Calculated results with some random noise added

Nᵢ migration in fcc Cu was studied in approximate r2SCAN, where its E_mig for 3D diffusion equals 1.16 eV.
Within approximate HSE06, Ni migration by the interstitial mechanism in HfO2 in P21/c (monoclinic, charge 0) is found to have a ΔEm for migration in the (1 0 0) plane of 1.77 eV.
Within approximate r2SCAN, Al migration by the vacancy mechanism in TaC in Fm-3m (rock-salt, on Ta's site, paired with a vacancy of Ta) (remark: The lowest form has the vacancy as far from the guest as the definition allows, so they may repel, and be kept together only by the definition) is found to have an E_mig for 3D diffusion of 4.86 eV.
Diffusion of the Hf_Ti-v_Ti complex in anatase TiO₂ (q=-4) was studied in approximate r2SCAN (remark: The r2SCAN search in 216 sites also met a path whose top is at only about 2.3 eV), where its ΔEm for migration in the (1 0 1̄) plane equals 1.85 eV.